Surrogate-model predictions

fcc copper(100)/C15 ZrW2(110) interface; ML-r2SCAN+rVV10; work of separation W_sep 4 J/m^2
hexagonal cadmium(0001)/rhombohedral calcium carbonate (10-11) interface; ML-r2SCAN+rVV10 (remark: this method failed a lab check: work of separation); work of separation W_sep 0.4 J/m^2
tetragonal potassium uranate (001)/cation-ordered rock-salt lithium orthoniobate (100) interface; ML-r2SCAN+rVV10; work of separation W_sep 0.6 J/m^2
orthorhombic Pd2B(101)/cubic ZrIr3(110) interface; ML-r2SCAN+rVV10; work of separation W_sep 4.5 J/m^2
Pm-3m LaB6(111) on P63/mmc Ti2AlC(0001); ML-r2SCAN+rVV10; work of separation W_sep 3.6 J/m^2
tetragonal titanium diantimonide (101)/hexagonal hafnium diboride (11-20) interface; ML-r2SCAN+rVV10; work of separation W_sep 2.5 J/m^2
calcium zirconate (001)–titanium(0001) interface; ML-r2SCAN+rVV10 (remark: this method failed a lab check: a work of adhesion's change between two substrates); work of separation W_sep 2.5 J/m^2
hexagonal carbon(0001)/fcc lead(111) interface; ML-r2SCAN+rVV10; work of separation W_sep 0.3 J/m^2
rhombohedral molybdenum diboride (01-12)/hexagonal Ru7B3(10-10) interface; ML-r2SCAN+rVV10; work of separation W_sep 4.7 J/m^2
rhombohedral trinickel diselenide (01-12)/titanium dioxide (110) (P42/mnm) interface; ML-r2SCAN+rVV10 (remark: this method failed a lab check: work of separation); work of separation W_sep 0.3 J/m^2
hexagonal rhenium(0001)/tetragonal dizirconium silicide (101) interface; ML-r2SCAN+rVV10; work of separation W_sep 4 J/m^2
tetragonal tetrapalladium sulfide (001)/cubic lead telluride (100) interface; ML-r2SCAN+rVV10 (remark: this method failed a lab check: work of separation); work of separation W_sep 1.9 J/m^2
cubic Sc3InN(100)/defect chalcopyrite zinc indium telluride (100) interface; ML-r2SCAN+rVV10 (remark: this method failed a lab check: work of separation); work of separation W_sep 1.8 J/m^2
P6/mmm NdGa2(0001) on P42/mnm TaO2(110); ML-r2SCAN+rVV10; work of separation W_sep 2.5 J/m^2
R-3m HgIn(11-20) on Fd-3m MgCu2(111); ML-r2SCAN+rVV10; work of separation W_sep 2 J/m^2
hexagonal Hf5Ge3(10-10)/cubic cobalt aluminate (110) interface; ML-r2SCAN+rVV10 (remark: this method failed a lab check: work of separation); work of separation W_sep 2.9 J/m^2